- YZn/GaP(100) interface: ML-r2SCAN meta-GGA interface energy -1.33 J/m²
- ZrCu5/Cd2SeTe(001) interface: ML-r2SCAN meta-GGA interface energy 0.30 J/m²
- Zr5Pb3/AlN(10-10) interface: ML-r2SCAN meta-GGA interface energy 1.74 J/m²
- YNi3/BAs(110) interface: ML-r2SCAN meta-GGA interface energy 0.13 J/m²
- NbB on GaP(001): ML-r2SCAN meta-GGA interface energy 1.33 J/m²
- Ti/4H-SiC(000-1) interface: ML-r2SCAN meta-GGA interface energy -1.45 J/m²
- ZrOs on N-terminated diamond(001): ML-r2SCAN meta-GGA interface energy 1.90 J/m²
- YZn3/AlP(110) interface: ML-r2SCAN meta-GGA interface energy 0.35 J/m²
- HfGe/AlSb(001) interface: ML-r2SCAN meta-GGA interface energy 1.03 J/m²
- RhSn2/ZnS(110) interface: ML-r2SCAN meta-GGA interface energy 1.04 J/m²
- ZrGe2/InP(110) interface: ML-r2SCAN meta-GGA interface energy 0.33 J/m²
- NbAl3/ZnS(110) interface: ML-r2SCAN meta-GGA interface energy 1.03 J/m²